Estimates, from a fitted model

Pr4Si2Se3O7 has an ML-estimated highest phonon frequency of 890 cm⁻¹ at room temperature.
ML-estimated Debye temperature θ_D [Yb0.99Ho0.01Pd2P2] = 284 K
Moreover, NiAg4GeAs12 has an ML-estimated room-temperature thermal conductivity of 0.9 W m⁻¹ K⁻¹.
AuPtSb2 (P-3m1) exhibits an ML-estimated electrical resistivity of 31 μΩ cm.